{"formula": "AgYSrTeSe2", "sg": "Cmcm", "xc": "ML-DD-r2SCANH with spin-orbit coupling", "estimated band gap [eV]": 1.91}
{"formula": "SbAsSe4", "sg": "P21/c", "xc": "ML-DFT-HSE06", "electronic permittivity": 9.0}
{"formula": "melt-quenched amorphous Ge47As12Te41", "xc": "ML-r2SCAN+rVV10", "remark": "a learned potential made the glass", "formation energy [eV/atom]": 0.09}
{"formula": "CaAgF3", "sg": "Pnma", "xc": "ML-DFT-r2SCAN", "electronic permittivity by r2SCAN": 2.49}
{"formula": "Se6Sn5", "sg": "Ibam", "case": "Sn–Se antisite pair, charge: 0", "xc": "ML-DFT-r2SCAN", "energy to exchange two nearby atoms [eV]": 1.46}
{"formula": "SrSnO3–LaAl0.5Sc0.5O3 heterointerface, strained to Ba0.5Ca0.5TiO3 (001)", "xc": "an ML model of a dielectric-dependent hybrid with spin–orbit coupling", "remark": "this method failed a lab check", "hole barrier from the first layer into the second [eV]": -0.74}
{"formula": "a-Co55Zr23Ti14Si8", "xc": "ML-DFT-r2SCAN", "remark": "a learned potential made the glass", "density [g/cm³]": 7.33}
{"formula": "CuCrZrSe4", "sg": "P4122", "case": "(110) surface", "xc": "ML-DFT-r2SCAN", "ionization energy [eV]": 5.35}
{"formula": "CaSrN(100)", "sg": "C2/m", "xc": "ML-DFT-r2SCAN", "work function [eV]": 3.12}
{"formula": "CoTaI", "sg": "F-43m", "case": "Va_{I}⁰ center, μ_I at the I-rich limit", "xc": "ML-DFT-r2SCAN", "formation energy [eV]": 1.51}
{"formula": "La2CsNaTe4(0001)", "sg": "R-3m", "xc": "ML-r2SCAN+rVV10", "ionization energy [eV]": 2.85}
{"formula": "Ba3SiO", "sg": "Pm-3m", "case": "Va_{Si}⁰ center, μ_Si at the Si-rich limit", "xc": "ML-r2SCAN+rVV10", "formation energy [eV]": 2.19}
{"formula": "Al4Mo5HfN12", "sg": "Amm2", "xc": "ML-DFT-r2SCAN", "bulk modulus [GPa]": 280}
{"formula": "amorphous SiO2/HfO2 interface modified by an oxide layer of 50 at.% Sc and 50 at.% Eu on a cation basis", "xc": "ML-DFT-r2SCAN", "remark": "a learned potential made the glass; this method failed a lab check; the HfO2 is largely crystalline", "threshold shift [V]": -0.268}
{"formula": "Tl2CaF6", "sg": "C2/c", "xc": "ML-DFT-r2SCAN", "hole mass [m_e]": 3.7}
{"formula": "BaSnO3/PbHf0.5Ge0.5O3 on Sr0.5Pb0.5Zr0.75Ge0.25O3(001)", "xc": "an ML model of a dielectric-dependent hybrid with spin–orbit coupling", "remark": "this method failed a lab check", "hole barrier from the first layer into the second [eV]": -1.34}